Values estimated by a neural network for known or invented materials

P42/mnm Ti2N(110) on Pmc21 AlInN2(100) [wurtzite (11-20)], fit 2 | ML-r2SCAN+rVV10 with HSE06 band edges (remark: this method failed a lab check) | n-type Schottky barrier: 0.3 eV
C12H10O2 (space group P-1, #2) | ML-r2SCAN+rVV10 | bulk modulus B: 14 GPa